{"formula": "Ca3EuN2I2", "sg": "Pm", "case": "Ca on N's site", "xc": "ML-DD-RSH-CAM", "remark": "further charges may be stable", "ε(0/-1) − E_v [eV]": 2.25}
{"formula": "P63/mmc WB2(0001) on Fm-3m MgSe(100)", "xc": "ML-r²SCAN+rVV10", "remark": "this method failed a lab check", "ideal work of separation (W_sep) [J m⁻²]": 1.70}
{"formula": "non-crystalline Ge42As58", "xc": "ML-r²SCAN+rVV10", "remark": "a learned potential made the glass", "mass density [g/cm³]": 5.05}
{"formula": "Rb2GeBr4(010) surface", "sg": "Pnma", "xc": "ML-r2SCAN meta-GGA", "VBM depth below vacuum [eV]": 5.80}